Within ML-r²SCAN+rVV10, Pd₂Si(101̄1) with a V(110) overlayer (remark: this method failed a lab check) is found to have a work of adhesion (at most twice the metal's surface energy) of 3.8 J/m².

MoN(101̄1) with a CoAl(110) overlayer was studied in ML-r²SCAN+rVV10 (remark: this method failed a lab check), where its work of adhesion (at most twice the metal's surface energy) equals 3.4 J/m².

ThO₂(110) with a Pt(001) overlayer was studied in ML-r²SCAN+rVV10 (remark: this method failed a lab check), where its work of adhesion (at most twice the metal's surface energy) equals 1.5 J/m².

Bi(0001) on LaInO3(010) (orthorhombic perovskite structure) was studied in ML-r²SCAN+rVV10 (remark: this method failed a lab check), where its work of adhesion (at most twice the metal's surface energy) equals 0.6 J/m².

Within ML-r²SCAN+rVV10, NbN(110) with a Pd(111) overlayer (remark: this method failed a lab check) is found to have a work of adhesion (at most twice the metal's surface energy) of 3.8 J/m².

Ta-terminated tungsten carbide-structured TaN(0001) with a Pt(111) overlayer was studied in ML-r²SCAN+rVV10 (remark: this method failed a lab check), where its work of adhesion (at most twice the metal's surface energy) equals 4.2 J/m².

Within ML-r²SCAN+rVV10, Zn(0001) on C-ended W2C(110) (ζ-Fe2N structure) (remark: this method failed a lab check) is found to have a work of adhesion (at most twice the metal's surface energy) of 1.1 J/m².

Within ML-r²SCAN+rVV10, B-terminated HfB₂(0001) with a Pt(001) overlayer (remark: this method failed a lab check) is found to have a work of adhesion (at most twice the metal's surface energy) of 5 J/m².

CaO(001) with a Re(0001) overlayer was studied in ML-r²SCAN+rVV10 (remark: this method failed a lab check), where its work of adhesion (at most twice the metal's surface energy) equals 0.9 J/m².

Within ML-r²SCAN+rVV10, β-gallia-structured Ga₂O₃(010) with a Ru(0001) overlayer (remark: this method failed a lab check) is found to have a work of adhesion (at most twice the metal's surface energy) of 2.4 J/m².

Within ML-r²SCAN+rVV10, LaAlO₃(101̄0) with a CoAl(110) overlayer (remark: this method failed a lab check) is found to have a work of adhesion (at most twice the metal's surface energy) of 1.1 J/m².

Within ML-r²SCAN+rVV10, Al₂SiO₅(101) with a Co(0001) overlayer (remark: this method failed a lab check) is found to have a work of adhesion (at most twice the metal's surface energy) of 1.0 J/m².

Within ML-r²SCAN+rVV10, BaO(110) with a Sc(0001) overlayer (remark: this method failed a lab check) is found to have a work of adhesion (at most twice the metal's surface energy) of 1.9 J/m².

Within ML-r²SCAN+rVV10, SnO2-terminated BaSnO₃(001) with a Cu(111) overlayer (remark: this method failed a lab check) is found to have a work of adhesion (at most twice the metal's surface energy) of 1.6 J/m².

NaTaO₃(010) with a Rh(111) overlayer was studied in ML-r²SCAN+rVV10 (remark: this method failed a lab check), where its work of adhesion (at most twice the metal's surface energy) equals 0.8 J/m².

LaScO₃(001) with a Fe(110) overlayer was studied in ML-r²SCAN+rVV10 (remark: this method failed a lab check), where its work of adhesion (at most twice the metal's surface energy) equals 1.8 J/m².

quartz-structured GeO₂(0001) with a Na(110) overlayer was studied in ML-r²SCAN+rVV10 (remark: this method failed a lab check), where its work of adhesion (at most twice the metal's surface energy) equals 0.46 J/m².

Within ML-r²SCAN+rVV10, IrSi(010) with a Ni(001) overlayer (remark: this method failed a lab check) is found to have a work of adhesion (at most twice the metal's surface energy) of 4.5 J/m².

Within ML-r²SCAN+rVV10, LiTaO₃(112̄0) with an Os(0001) overlayer (remark: this method failed a lab check) is found to have a work of adhesion (at most twice the metal's surface energy) of 1.8 J/m².

Within ML-r²SCAN+rVV10, α-silicon nitride-structured Si₃N₄(101̄0) with an In(101) overlayer (remark: this method failed a lab check) is found to have a work of adhesion (at most twice the metal's surface energy) of 1.1 J/m².

NaTaO₃(010) with a Co(0001) overlayer was studied in ML-r²SCAN+rVV10 (remark: this method failed a lab check), where its work of adhesion (at most twice the metal's surface energy) equals 0.7 J/m².

BaO-terminated BaTiO₃(001) with an In(101) overlayer was studied in ML-r²SCAN+rVV10 (remark: this method failed a lab check), where its work of adhesion (at most twice the metal's surface energy) equals 0.6 J/m².

corundum-structured In₂O₃(112̄0) with a Na(110) overlayer was studied in ML-r²SCAN+rVV10 (remark: this method failed a lab check), where its work of adhesion (at most twice the metal's surface energy) equals 0.6 J/m².

Within ML-r²SCAN+rVV10, Cu3Au(111) on BaF2(111) (fluorite structure) (remark: this method failed a lab check) is found to have a work of adhesion (at most twice the metal's surface energy) of 0.48 J/m².